Estimates, from a fitted model

compound | ML-estimated Young's modulus [GPa]
AuTi2 = 150
Ti4HfC4O [Fm-3m, no. 225] = 420
HfNC2 = 420
Ba4Co3Cl2O8 = 80
Ti0.7Zr0.3B2 = 554
Pd(IO3)4 = 42
PdLaNi2Bi2 = 90
FeSm4OS6 = 90
Ca4SiIrN5 = 150
Dy3Ta0.02Nb0.98O7 [Fm-3m, no. 225] = 200
RhNbTaTiZrC5 = 370
AlFe1.76Mn0.24B2 = 270
Ta5GeB2 = 390
Zr0.03Mo0.97C = 516
Al1.036Ni0.8244Ag0.046Pd0.0916 = 190
NdRu2CP = 220
CrFeSO6 = 130
K7AgMo4O16 [P63mc, no. 186] = 35
Ti0.73Hf0.27F = 130
platinum carbide = 210
EuMnGe = 80
Ti2BS = 270
Hf0.3Nb0.7C0.94 = 480
Ge4Co2W = 210